orthorhombic CdHg3Mg4Se8 (space group Fmmm, #69) by ML-HSE06 → electronic permittivity 7.4
monoclinic Dy2MoO5 (space group P2/m, #10) by ML-HSE06 → electronic permittivity 4.9
rhombohedral Ba4Ge19Zn4 (space group R3c, #161) by ML-HSE06 → electronic permittivity 20
orthorhombic CuLiNbO4 (space group Pnma, #62) by ML-HSE06 → electronic permittivity 4.4
trigonal GaIMgO6 (space group P321, #150) by ML-r2SCAN → electronic permittivity 3.6
cubic CuMo2Ni3O8 (space group I-43d, #220) by ML-r2SCAN+U and HSE06 → electronic permittivity 6.2
orthorhombic CdF6Rb2 (space group Cmcm, #63) by ML-r2SCAN+U and HSE06 → electronic permittivity 2.6
Rb2TiSi6O15 (space group Cc) by ML-r2SCAN → electronic permittivity 2.6